Estimated by a model fitted to DFT

| formula | space group | case | theory | remark | +1/0 transition level relative to the CBM (downward) [eV] |
|---|---|---|---|---|---|
| monoclinic HfO2 | P21/c | substitutional sodium on the hafnium sublattice next to a Na_i interstitial | estimated HSE06 | shallow levels aren't counted | 5.11 |